Surrogate-model predictions

cubic YPt<sub>3</sub> (110) deposited on cubic LaNi<sub>2</sub> (110) by ML-r²SCAN+rVV10 -> work of separation 3.98 J/m²
Ce(111) on Nb2C(01−11) (anti-CdI2 structure) by ML-r²SCAN+rVV10 (remark: this method has passed no lab check, and failed one on pairs that react) -> work of separation 2.96 J/m²
P63/mmc Er(10-11) on R-3m BaTiF6(11-20) by ML-r²SCAN+rVV10 (remark: this method failed a lab check: work of separation) -> work of separation 2.47 J/m²
cubic VN (100) deposited on orthorhombic PtF<sub>4</sub> (100) by ML-r²SCAN+rVV10 (remark: this method failed a lab check: work of separation) -> work of separation 2.66 J/m²
Fdd2 Y3Ge5(010) on P-31m Ta2N(10-10) by ML-r²SCAN+rVV10 -> work of separation 3.07 J/m²
Pm-3m Pd3Sn(111) on Fm-3m LiH(100) by ML-r²SCAN+rVV10 (remark: this method failed a lab check: work of separation) -> work of separation 0.99 J/m²
Fd-3m LaNi2(110) on F-43m VFeSb(110) by ML-r²SCAN+rVV10 (remark: this method failed a lab check: work of separation) -> work of separation 3.05 J/m²
P6/mmm LaGa2(10-12) on Fm-3m BaO(100) by ML-r²SCAN+rVV10 (remark: this method failed a lab check: work of separation) -> work of separation 1.03 J/m²
cubic Co<sub>2</sub>MnSi (111) deposited on hexagonal Ti<sub>2</sub>GaC (0001) by ML-r²SCAN+rVV10 -> work of separation 4.71 J/m²
I4/m Nb4N5(001) on P4/nmm AcOCl(001) by ML-r²SCAN+rVV10 (remark: this method failed a lab check: work of separation) -> work of separation 0.45 J/m²
P63/mcm Y5Si3(10-10) on Fm-3m SnF3(110) by ML-r²SCAN+rVV10 (remark: this method failed a lab check: work of separation) -> work of separation 3 J/m²
hexagonal Pt<sub>2</sub>Si<sub>3</sub> (0001) deposited on hexagonal Tm (10-10) by ML-r²SCAN+rVV10 -> work of separation 3.67 J/m²
cubic PdAs<sub>2</sub> (100) deposited on cubic VTc (100) by ML-r²SCAN+rVV10 -> work of separation 3.71 J/m²
tetragonal Cu<sub>2</sub>HgGeS<sub>4</sub> (110) deposited on cubic InAs (110) by ML-r²SCAN+rVV10 -> work of separation 0.95 J/m²
Fm-3m NiSi2(111) on Im-3m W(100) by ML-r²SCAN+rVV10 -> work of separation 4.85 J/m²
orthorhombic TiSi (001) deposited on orthorhombic Y<sub>3</sub>TaO<sub>7</sub> (110) by ML-r²SCAN+rVV10 (remark: this method failed a lab check: work of separation) -> work of separation 2.15 J/m²
tetragonal Ag<sub>2</sub>ZnSnS<sub>4</sub> (001) deposited on tetragonal SrMoO<sub>4</sub> (001) by ML-r²SCAN+rVV10 -> work of separation 0.56 J/m²
tetragonal CuInSe<sub>2</sub> (101) deposited on cubic BaSnO<sub>3</sub> (110) by ML-r²SCAN+rVV10 -> work of separation 0.89 J/m²
tetragonal Sr<sub>4</sub>As<sub>2</sub>O (001) deposited on tetragonal Bi<sub>2</sub>MgO<sub>6</sub> (100) by ML-r²SCAN+rVV10 -> work of separation 3.06 J/m²
Pt (001) on a TiAl-terminated Ti<sub>3</sub>AlN (111) substrate by ML-r²SCAN+rVV10 (remark: this method has passed no lab check, and failed one on pairs that react) -> work of separation 6.04 J/m²
Pm-3n Nb3Te(110) on I4/mcm Nb5Ge3(110) by ML-r²SCAN+rVV10 -> work of separation 4.85 J/m²
Li(110) on BaSO4(100) (baryte structure) by ML-r²SCAN+rVV10 (remark: this method failed a lab check: a work of adhesion's change between two substrates) -> work of separation 0.96 J/m²
tetragonal Sn (110) deposited on orthorhombic TiGe<sub>2</sub> (001) by ML-r²SCAN+rVV10 -> work of separation 1.54 J/m²
cubic YbPd (110) deposited on hexagonal Sc<sub>2</sub>O<sub>2</sub>S (0001) by ML-r²SCAN+rVV10 (remark: this method failed a lab check: work of separation) -> work of separation 1.04 J/m²
Immm Na2PtO2(001) on Pnma GeSe(100) by ML-r²SCAN+rVV10 -> work of separation 0.54 J/m²
R-3m NaErS2(0001) on Fm-3m SrCl2(110) by ML-r²SCAN+rVV10 -> work of separation 0.52 J/m²
I4/mmm In(110) on Pm-3m BaSnO3(110) by ML-r²SCAN+rVV10 (remark: this method failed a lab check: work of separation) -> work of separation 1.1 J/m²
I4/mcm W5Si3(110) on Fm-3m NaCl(110) by ML-r²SCAN+rVV10 (remark: this method failed a lab check: work of separation) -> work of separation 0.71 J/m²
cubic KMgF<sub>3</sub> (100) deposited on cubic BeTe (100) by ML-r²SCAN+rVV10 -> work of separation 1.07 J/m²
Fm-3m LaS(100) on F-43m AlP(110) by ML-r²SCAN+rVV10 (remark: this method failed a lab check: work of separation) -> work of separation 0.9 J/m²
Fddd TiGe2(010) on Pm-3m HfIr3(111) by ML-r²SCAN+rVV10 -> work of separation 3.89 J/m²
trigonal ZrTe<sub>2</sub> (0001) deposited on orthorhombic Ag<sub>2</sub>BaSnS<sub>4</sub> (010) by ML-r²SCAN+rVV10 (remark: this method failed a lab check: work of separation) -> work of separation 0.25 J/m²